Estimates, from a fitted model

Just to confirm, the room-temperature ML-estimated thermal conductivity k of CuCo1.02Sn0.98S4 is 2.32 W m⁻¹ K⁻¹.
What's the ML-estimated thermal conductivity of MgSiN2Yb0.012Nd0.008O0.03? It's 9.0 W m⁻¹ K⁻¹.
Table 1. Selected properties of Si7SnCu3. ML-estimated thermal conductivity: 114 W/(m K)
The reference value for the ML-estimated total thermal conductivity of TiRhSb is 13 W/(m K).
Note that the room-temperature ML-estimated thermal conductivity of Hg3PBr3 is 0.38 W/m·K.
Thanks — so La3Y5O12 has an ML-estimated total thermal conductivity of 9.7 W/(m K), right?